Output of a DFT surrogate for known or invented materials:

| crystal | functional | remark | electron barrier from the first layer into the second [eV] |
|---|---|---|---|
| interface of BaHf<sub>0.25</sub>Sn<sub>0.75</sub>O<sub>3</sub> with LaSc<sub>0.75</sub>Lu<sub>0.25</sub>O<sub>3</sub>, strained to BaHf<sub>0.25</sub>Sn<sub>0.75</sub>O<sub>3</sub> (001) | an ML model of a dielectric-dependent hybrid+SOC | this method failed a lab check | 2.35 |